Estimates for ideal, clean interfaces

Formula  Functional  Remark  Interfacial work of separation [J m-2]
CdS (11-20) [P6_3mc] grown on ThNiSn (110) [F-43m]  surrogate r2SCAN+rVV10  -  1.6
Ni (100) [Fm-3m] grown on CaO2H2 (0001) [P-3m1]  surrogate r2SCAN+rVV10  this method failed a lab check: work of separation  0.4
ZrNi3 (10-10) [P6_3/mmc] grown on Co (110) [Fm-3m]  surrogate r2SCAN+rVV10  -  4.2
Rh (111) [Fm-3m] grown on TlAgTe (001) [Pnma]  surrogate r2SCAN+rVV10  this method failed a lab check: work of separation  2.1
Mo2C (010) [Pbcn] grown on Ru7B3 (10-10) [P6_3mc]  surrogate r2SCAN+rVV10  -  4.9
TiAl (110) [P4/mmm] grown on SrMnO3 (110) [Pm-3m]  surrogate r2SCAN+rVV10  this method failed a lab check: work of separation  3
I-42d MgSiAs2(110) on Fm-3m Rb2O(111)  surrogate r2SCAN+rVV10  -  0.4
P63/mmc Os(0001) on Fd-3m C(111)  surrogate r2SCAN+rVV10  this method failed a lab check: work of separation  5.6